Rough figures, taken from calculations and perturbed at random

N on O's site next to N on O's site in HfO2 in Pca21 was studied in approximate HSE, where its binding energy Eb (N_O• + N_O• ⇌ (N_O–N_O)••, isolated defects minus complex) equals 2.68 eV. The oxygen–titanium complex (O_C–Ti_Si) in 4H-SiC was studied in approximate HSE, where its binding energy Eb (O_C× + Ti_Si′ ⇌ (O_C–Ti_Si)′, isolated defects minus complex) equals 2.08 eV.